* P6/mmm LaGa2(10-11) on I41/a BaMoO4(001): ML-r2SCAN+rVV10 with HSE06 band edges (remark: this method failed a lab check) barrier height Φ_Bn 0.65 eV
* Pm-3m TmTl(110) on F-43m CdS(110): ML-r2SCAN+rVV10 with HSE06 band edges (remark: this method failed a lab check; 4f levels left out) barrier height Φ_Bn -0.15 eV
* orthorhombic PtSi(101)/cubic ZnGa2O4(100) contact: ML-r2SCAN+rVV10 with HSE06 band edges (remark: this method failed a lab check) barrier height Φ_Bn 0.85 eV
* cubic RuAl(110)/orthorhombic Bi2SiO5(100) contact: ML-r2SCAN+rVV10 with HSE06 band edges (remark: this method failed a lab check) barrier height Φ_Bn 1.21 eV
* Im-3m Nb(110) on Pmn21 Te2SO7(010): ML-r2SCAN+rVV10 with HSE06 band edges (remark: this method failed a lab check) barrier height Φ_Bn 2.34 eV
* P-6m2 WN(10-12) on Fddd Sc2Te3(001), fit 2: ML-r2SCAN+rVV10 with HSE06 band edges (remark: this method failed a lab check) barrier height Φ_Bn 0.16 eV
* CaF2-type NiSi2(110)/tetragonal InGaSb2(100) [zincblende (110)] contact: ML-r2SCAN+rVV10 with HSE06 band edges (remark: this method failed a lab check) barrier height Φ_Bn -0.12 eV
* P41212 Ti5Si4(100) on Fm-3m Na2Te(111): ML-r2SCAN+rVV10 with HSE06 band edges (remark: this method failed a lab check) barrier height Φ_Bn 0.45 eV